Estimates for ideal, clean interfaces

Q: What does ML-predicted r2SCAN+rVV10 give for an α-Ga (100)/orthorhombic Cu₂SnTe₃ (101) junction?
A: The W_sep is 0.95 J/m^2.

Task: estimate the ML-predicted r2SCAN+rVV10 result for an α-Li₃N (11-20)/trigonal CuScS₂ (11-20) junction.
Answer: W_sep 1.95 J/m^2

Q: What does ML-predicted r2SCAN+rVV10 give for a trigonal Ti₃O (0001)/hexagonal CuS (0001) junction?
A: The W_sep is 5.09 J/m^2.

Task: estimate the ML-predicted r2SCAN+rVV10 result for a tetragonal CoPt (001)/TaN (10-11) [P-62m] junction.
Answer: W_sep 3.9 J/m^2

Q: What does ML-predicted r2SCAN+rVV10 give for Fm-3m Ni(110) on Pnma YCuS2(100) (remark: this method failed a lab check: work of separation)?
A: The W_sep is 1.73 J/m^2.

Task: estimate the ML-predicted r2SCAN+rVV10 result for P42/n Hf3Ge(110) on I41/a AgTcO4(001) (remark: this method failed a lab check: work of separation).
Answer: W_sep 5.98 J/m^2

Q: What does ML-predicted r2SCAN+rVV10 give for a hexagonal NbB₂ (11-20)/tetragonal KAgO (110) junction (remark: this method failed a lab check: work of separation)?
A: The W_sep is 1.81 J/m^2.

Q: What does ML-predicted r2SCAN+rVV10 give for C2/m Sc2Si2O7(110) on P-62m NaO(0001)?
A: The W_sep is 0.9 J/m^2.

Task: estimate the ML-predicted r2SCAN+rVV10 result for a monoclinic Hf₂Te (100)/hexagonal Pt₂B (0001) junction.
Answer: W_sep 3.09 J/m^2

Task: estimate the ML-predicted r2SCAN+rVV10 result for Fd-3m LaPt2(111) on P6/mmm HfB2(10-11).
Answer: W_sep 3.02 J/m^2

Q: What does ML-predicted r2SCAN+rVV10 give for an α-Al (111)/orthorhombic Ag₂SO₄ (001) junction (remark: this method failed a lab check: work of separation)?
A: The W_sep is 1.59 J/m^2.

Task: estimate the ML-predicted r2SCAN+rVV10 result for a delafossite PtCoO₂ (01-12)/NaCl-type KH (110) junction (remark: this method failed a lab check: work of separation).
Answer: W_sep 1.28 J/m^2

Task: estimate the ML-predicted r2SCAN+rVV10 result for the Fe2P-structured Pd₂Si (11−21)/Ba (110) interface (remark: this method has passed no lab check, and failed one on pairs that react).
Answer: W_sep 2.06 J/m^2

Q: What does ML-predicted r2SCAN+rVV10 give for an orthorhombic YSi (010)/cubic LaNi₂ (100) junction?
A: The W_sep is 2.13 J/m^2.

Task: estimate the ML-predicted r2SCAN+rVV10 result for a fcc Cu (110)/delafossite PtCoO₂ (0001) junction.
Answer: W_sep 4.86 J/m^2

Task: estimate the ML-predicted r2SCAN+rVV10 result for a hexagonal HfB₂ (10-11)/calcium ferrite-type SrIn₂O₄ (101) junction (remark: this method failed a lab check: work of separation).
Answer: W_sep 1.92 J/m^2